ML WSe2 in contact with Fe(110) by ML-r2SCAN+rVV10 with HSE06 band edges (remark: this method failed a lab check) => n-type Schottky barrier 0.8 eV
ML InSe in contact with Ni(111) by ML-r2SCAN+rVV10 with HSE06 band edges (remark: this method failed a lab check) => n-type Schottky barrier 0.4 eV
ML GaSe in contact with Bi(0001) by ML-r2SCAN+rVV10 with HSE06 band edges (remark: this method failed a lab check) => n-type Schottky barrier 0.6 eV
ML ZrSe3 in contact with Tl(10-10) by ML-r2SCAN+rVV10 with HSE06 band edges (remark: this method failed a lab check) => n-type Schottky barrier 0.4 eV
ML PbI2 in contact with Sn(100) by ML-r2SCAN+rVV10 with HSE06 band edges (remark: this method failed a lab check) => n-type Schottky barrier -0.1 eV
ML PdSe2 in contact with PdBi2 by ML-r2SCAN+rVV10 with HSE06 band edges (remark: this method failed a lab check) => n-type Schottky barrier 0.6 eV
ML GeSe in contact with Ag(110) by ML-r2SCAN+rVV10 with HSE06 band edges (remark: this method failed a lab check) => n-type Schottky barrier 0.7 eV
monolayer WSi2N4 on Pd(111) by ML-r2SCAN+rVV10 with HSE06 band edges (remark: this method failed a lab check) => n-type Schottky barrier 1.3 eV
ML h-BN in contact with Mg(10-10) by ML-r2SCAN+rVV10 with HSE06 band edges (remark: this method failed a lab check) => n-type Schottky barrier 2.2 eV
ML ZrSe2 in contact with Ir(110) by ML-r2SCAN+rVV10 with HSE06 band edges (remark: this method failed a lab check) => n-type Schottky barrier 0.5 eV
ML Bi2Se3 in contact with NiSi2(110) by ML-r2SCAN+rVV10 with HSE06 band edges (remark: this method failed a lab check) => n-type Schottky barrier -0.7 eV
ML phosphorene in contact with CoSi2(111) by ML-r2SCAN+rVV10 with HSE06 band edges (remark: this method failed a lab check) => n-type Schottky barrier 0.6 eV
ML ZrNCl in contact with ZrTe2 by ML-r2SCAN+rVV10 with HSE06 band edges (remark: this method failed a lab check) => n-type Schottky barrier 0.4 eV
ML BiOCl in contact with NiSi2(110) by ML-r2SCAN+rVV10 with HSE06 band edges (remark: this method failed a lab check) => n-type Schottky barrier -0.1 eV
ML SnS in contact with Mo(100) by ML-r2SCAN+rVV10 with HSE06 band edges (remark: this method failed a lab check) => n-type Schottky barrier 0.8 eV
monolayer WSi2N4 on Ni(111) by ML-r2SCAN+rVV10 with HSE06 band edges (remark: this method failed a lab check) => n-type Schottky barrier 0.8 eV
ML ZrS3 in contact with Ti3C2Cl2 by ML-r2SCAN+rVV10 with HSE06 band edges (remark: this method failed a lab check) => n-type Schottky barrier 0.2 eV
ML phosphorene in contact with Ru(0001) by ML-r2SCAN+rVV10 with HSE06 band edges (remark: this method failed a lab check) => n-type Schottky barrier 0.5 eV
ML WSi2N4 in contact with Ca2N by ML-r2SCAN+rVV10 with HSE06 band edges (remark: this method failed a lab check) => n-type Schottky barrier 0.2 eV
ML WSe2 in contact with Ru(10-10) by ML-r2SCAN+rVV10 with HSE06 band edges (remark: this method failed a lab check) => n-type Schottky barrier 0.9 eV
monolayer MoS2 on Co(0001) by ML-r2SCAN+rVV10 with HSE06 band edges (remark: this method failed a lab check) => n-type Schottky barrier 0.7 eV
ML Bi2Se3 in contact with Mo(110) by ML-r2SCAN+rVV10 with HSE06 band edges (remark: this method failed a lab check) => n-type Schottky barrier -0.5 eV
monolayer HfSe2 on Zn(10-10) by ML-r2SCAN+rVV10 with HSE06 band edges (remark: this method failed a lab check) => n-type Schottky barrier 0.2 eV
ML WSi2N4 in contact with Zn(10-10) by ML-r2SCAN+rVV10 with HSE06 band edges (remark: this method failed a lab check) => n-type Schottky barrier 1.2 eV